Estimates for ideal, clean interfaces

DyH₂(111) grown on LaNi₂(100); ML-predicted r²SCAN+rVV10; work of separation: 1.8 J m⁻²